Estimated by a model fitted to DFT

| crystal | method | remark | result |
|---|---|---|---|
| Ti2O (10-10) on Zr5Te4 (110) | ML-predicted r2SCAN+rVV10 | - | interface separation energy 2.53 J/m2 |
| Li (110) on Sm2O2Te (103) | ML-predicted r2SCAN+rVV10 | this method failed a lab check: work of separation | interface separation energy 1.16 J/m2 |
| Ba(110) on Ti-ended CaTiO3(010) (orthorhombic perovskite structure) | ML-predicted r2SCAN+rVV10 | this method failed a lab check: a work of adhesion's change between two substrates | work of interfacial separation per unit area 1.59 J/m2 |
| PrPt2 (110) on CdP2 (100) | ML-predicted r2SCAN+rVV10 | this method failed a lab check: work of separation | interface separation energy 1.87 J/m2 |
| P63/mmc Ru(10-11) on Fm-3m La(110) | ML-predicted r2SCAN+rVV10 | - | interface separation energy 3.72 J/m2 |
| ThN (100) on Ni2Si (001) | ML-predicted r2SCAN+rVV10 | - | interface separation energy 3.29 J/m2 |
| Mn2Au (110) on Si2N2O (010) | ML-predicted r2SCAN+rVV10 | this method failed a lab check: work of separation | interface separation energy 2.28 J/m2 |
| R-3c LaCuO3(11-20) on C2/m Pt3Si(10-1) | ML-predicted r2SCAN+rVV10 | - | interface separation energy 2.56 J/m2 |
| bcc W (111) on AgGaS2 (110) | ML-predicted r2SCAN+rVV10 | this method failed a lab check: work of separation | interface separation energy 2.62 J/m2 |
| WS2 (0001) on Ba2MgWO6 (111) | ML-predicted r2SCAN+rVV10 | - | interface separation energy 0.47 J/m2 |
| NiSi2 (111) on WS2 (0001) | ML-predicted r2SCAN+rVV10 | this method failed a lab check: work of separation | interface separation energy 0.32 J/m2 |
| TiRu (100) on RbSmSe2 (0001) | ML-predicted r2SCAN+rVV10 | this method failed a lab check: work of separation | interface separation energy 0.56 J/m2 |
| Pnma Sb2Se3(100) on Pnma SrHfO3(001) | ML-predicted r2SCAN+rVV10 | - | interface separation energy 0.57 J/m2 |
| hexagonal C (0001) on Ti3O (10-10) | ML-predicted r2SCAN+rVV10 | - | interface separation energy 1.28 J/m2 |
| Nb3B4 (101) on PtSi (101) | ML-predicted r2SCAN+rVV10 | - | interface separation energy 3.59 J/m2 |
| VNi3 (112) on CuInS2 (101) | ML-predicted r2SCAN+rVV10 | this method failed a lab check: work of separation | interface separation energy 2.46 J/m2 |
| Nb5Ge3 (211) on BaWO4 (101) | ML-predicted r2SCAN+rVV10 | this method failed a lab check: work of separation | interface separation energy 0.91 J/m2 |
| TaTe4 (110) on V3S (100) | ML-predicted r2SCAN+rVV10 | - | interface separation energy 2.12 J/m2 |
| P63/mmc ZrNi3(10-10) on P63/mmc Ti(0001) | ML-predicted r2SCAN+rVV10 | - | interface separation energy 5.11 J/m2 |
| SrHfO3 (001) covered by Ba (110) | ML-predicted r2SCAN+rVV10 | this method failed a lab check: a work of adhesion's change between two substrates | work of interfacial separation per unit area 0.9 J/m2 |
| Cu3TaTe4 (110) on UO3 (110) | ML-predicted r2SCAN+rVV10 | - | interface separation energy 0.77 J/m2 |
| AuSn (10-10) on CaTiO3 (010) | ML-predicted r2SCAN+rVV10 | this method failed a lab check: work of separation | interface separation energy 0.64 J/m2 |
| CuS2 (100) on Rb2O (111) | ML-predicted r2SCAN+rVV10 | this method failed a lab check: work of separation | interface separation energy 0.61 J/m2 |
| Nb3B2 (100) on Au (110) | ML-predicted r2SCAN+rVV10 | - | interface separation energy 3.5 J/m2 |